According to ML-r2SCAN with HSE06 band edges, Hg_O in BaHg3Sc2Ru2O12 in Pn-3 (remark: further charges may be stable) has a (0/-) charge transition level above the VBM of 1.60 eV.
According to ML-r2SCAN+rVV10 with HSE06 band edges, rubidium tetrachlorozincate (001) deposited on magnesium germanide (111) has a valence band step from Mg2Ge to Rb2ZnCl4 of -5.33 eV.